{"formula": "rhombohedral Li4MnAlO6", "sg": "R-3m, rhombohedral", "xc": "ML-r²SCAN+U", "formation energy [eV per atom]": -2.33}
{"formula": "Ge3H11C9SClO4", "sg": "P21", "xc": "ML-r²SCAN+rVV10", "formation energy [eV per atom]": -0.37}
{"formula": "BaPu(PO4)2", "sg": "C2/m", "xc": "ML-r²SCAN+U", "formation energy [eV per atom]": -3.07}
{"formula": "monoclinic La5Ni2Au5", "sg": "C2/m, monoclinic", "xc": "ML-DFT (r2SCAN)", "formation energy [eV per atom]": -0.71}
{"formula": "hexagonal WRe3Ru2B9", "sg": "P6_3mc, hexagonal", "xc": "ML-DFT (r2SCAN)", "formation energy [eV per atom]": -0.33}
{"formula": "orthorhombic CsTa2O5Cl", "sg": "Pna2_1, orthorhombic", "xc": "ML-DFT (r2SCAN)", "formation energy [eV per atom]": -2.90}
{"formula": "monoclinic Ag2BeSiTe3S", "sg": "Pc, monoclinic", "xc": "ML-DFT (r2SCAN)", "formation energy [eV per atom]": -0.29}
{"formula": "rhombohedral KV(HPO4)(PO4)", "sg": "R-3m, rhombohedral", "xc": "ML-r²SCAN+U", "formation energy [eV per atom]": -2.36}